Rough figures, taken from calculations and perturbed at random.

The approximate DFT (r2SCAN) value of the migration barrier in the (0 0 1) plane for La hopping between interstitial positions in ordered zinc blende In<sub>0.5</sub>Ga<sub>0.5</sub>As (P-4m2, q=+3) is about 0.61 eV.
System: a pair made of substitutional Zn on the Ga site and substitutional Si on the Ga site (Zn<sub>Ga</sub>–Si<sub>Ga</sub>) in monoclinic gallia; functional: approximate hybrid DFT (HSE06); binding energy (energy released on pairing) for neutral pair from neutral constituents: about 3.83 eV.
System: Ca<sub>4</sub>As<sub>2</sub>O(001) on MgSc<sub>2</sub>S<sub>4</sub>(100); functional: approximate r2SCAN+rVV10 with HSE06 band edges; E<sub>v</sub>(Ca<sub>4</sub>As<sub>2</sub>O) - E<sub>v</sub>(MgSc<sub>2</sub>S<sub>4</sub>): about 1.36 eV.
The metastable charge-state transition level (2+/1+) referenced to the VBM for F on O's site next to a vacancy of O in rutile SnO2 (P42/mnm), according to approximate hybrid DFT (HSE06), is 2.13 eV.
The table lists the approximate DFT (r2SCAN) upper limit of the migration energy for three-dimensional diffusion for N hopping between interstitial positions in tetragonal strontium titanium oxide (I4/mcm, q=+3) as 0.2 eV.
System: a pair made of substitutional N on the O site and substitutional Ge on the Y site (N<sub>O</sub>–Ge<sub>Y</sub>) in C-type yttrium(III) oxide (remark: some electrons of Ge_Y–N_O(-3) may be the host's own; some electrons of Ge_Y(-2) may be the host's own); functional: approximate DFT (r2SCAN); binding energy (energy released on pairing) for Ge<sub>Y</sub><sup>2-</sup> + N<sub>O</sub><sup>1-</sup> -> (Ge<sub>Y</sub>–N<sub>O</sub>)<sup>3-</sup>: about -0.14 eV.
Within the approximate DFT (r2SCAN) approximation, the energy at the Sb site in the seventh atomic layer of GaSb relative to the main interface site for N in place of Sb at the interface of InAs on GaSb(001) (1.33×10¹⁴ per cm²) takes the value about 0.28 eV.
Checked the approximate r2SCAN+rVV10 with HSE06 band edges E<sub>v</sub>(NaBr) - E<sub>v</sub>(BeS) for NaBr(110) on BeS(110) and got about -1.7 eV.
The approximate DFT (r2SCAN) functional places the metastable charge-state transition level (1+/0) referenced to the VBM for a pair made of an O vacancy and substitutional C on the O site (V<sub>O</sub>–C<sub>O</sub>) in bixbyite indium sesquioxide (Ia-3) at 1.55 eV.
Method: approximate r2SCAN+rVV10 with HSE06 band edges; property: E<sub>c</sub>(ZrNI) - E<sub>c</sub>(ZrNCl); structure: a vertical ZrNI/ZrNCl heterostructure of monolayers; value: about 0.53 eV.
In this work, the binding energy (energy released on pairing) for neutral pair from neutral constituents for As on Si's site next to Mg on Si's site in alpha-quartz SiO2 (P3221) (remark: the host may rearrange around Mg_Si(0)) at the approximate hybrid DFT (HSE06) level is 4.13 eV.
Question: For gallium in cobalt at 750 K, what is the free energy of grain boundary segregation in approximate DFT (r2SCAN)? Answer: about -0.2 eV.
When V<sub>Ti</sub>-mediated Ta<sub>Ti</sub> diffusion in hcp titanium (P6<sub>3</sub>/mmc) is treated with approximate DFT (r2SCAN), the solute–vacancy binding energy E<sub>b</sub> (E<sub>b</sub> > 0 for attraction) is 0.09 eV.
According to approximate r2SCAN+rVV10, the interfacial work of separation for a Ga(001)/CaSO<sub>4</sub>(001) junction (remark: this method failed a lab check: work of separation) equals about 0.2 J m-2.
